Estimated by a model fitted to DFT

- alpha-quartz SiO2 (P3221), substitutional Hf on the Si site paired with B substituting for Si at nearest-neighbour distance: ML-estimated HSE06 binding energy (positive if they attract) (B_Si(-1) + Hf_Si(0) → B_Si–Hf_Si(-1)) 0.31 eV
- zinc-blende SiGe (F-43m), single Na interstitial with As occupying one Si site as its nearest neighbour, an ordered alloy: ML-predicted HSE06 binding energy, neutral complex from neutral partners 0.16 eV
- zinc-blende ZnSe (F-43m), complex of substitutional La on the Zn sublattice and a F atom at an interstitial site: ML-estimated HSE06 neutral-state association energy 2.9 eV
- InGaZnO4 (P2/m), Cd occupying one Zn site with the Si-on-In substitution as its nearest neighbour, an ordered alloy: estimated HSE06 (remark: shallow levels aren't counted) position of the +2/+1 level above the VBM 0.08 eV